Estimates for ideal, clean interfaces

[ML-estimated r²SCAN+rVV10] Cmcm BaPd(010) on P63/mmc WB2(0001): work of interfacial separation = 1.73 J/m²
[ML-estimated r²SCAN+rVV10] Fm-3m Co2MnSi(111) on P63/mmc Tl(10-11): work of interfacial separation = 2.27 J/m²
[ML-estimated r²SCAN+rVV10] β-Mo2N (100)/PuBr3-type dysprosium chloride (010) (remark: this method failed a lab check: work of separation): work of interfacial separation = 0.84 J/m²
[ML-estimated r²SCAN+rVV10] Pm-3m TmIn3(100) on I4/mmm Ca4Bi2O(001) (remark: this method failed a lab check: work of separation): work of interfacial separation = 1.18 J/m²